Estimated by a model fitted to DFT

film of Ta2Ni(211) [I4/mcm] on Zn2V2O7(110) [C2/m]
functional: ML-r2SCAN+rVV10
remark: this method failed a lab check: work of separation
work of separation: 3.2 J/m²

film of LuIr2(100) [Fd-3m] on Hf(0001) [P63/mmc]
functional: ML-r2SCAN+rVV10
work of separation: 4.8 J/m²

film of Ir(111) [Fm-3m] on TaAs(103) [I41md]
functional: ML-r2SCAN+rVV10
work of separation: 3.4 J/m²

film of LaSn3(110) [Pm-3m] on Ni3Se2(01-12) [R32]
functional: ML-r2SCAN+rVV10
work of separation: 1.6 J/m²